Estimated by a model fitted to DFT

ML-predicted hybrid DFT (HSE06) predicts that a Ti atom occupying a Si lattice site paired with a vanadium atom occupying a Si lattice site in 4H-silicon carbide (P6$_{3}$mc) has a complex binding energy (Ti$_{Si}^{0}$ + vanadium$_{Si}^{-}$ → (Ti$_{Si}$-vanadium$_{Si}$)$^{-}$, isolated defects minus complex) of 0.19 eV.
estimated hybrid DFT (HSE06) predicts that As migration by the interstitial mechanism in HfSiO4 (I41/amd) (zircon-type, charge +1) has a migration barrier of 0.64 eV.
surrogate hybrid DFT (HSE06) predicts that interstitial Co next to interstitial N in diamond-cubic Ge (Fd-3m) (remark: shallow levels aren't counted) has a donor level (+/0) below E$_{c}$ of 0.63 eV.
ML-hybrid DFT (HSE06) predicts that an In atom occupying a La lattice site paired with a Ti atom occupying a La lattice site in A-lanthana (remark: shallow levels aren't counted) has a transition level (-/3-) above E$_{v}$ of 4.7 eV.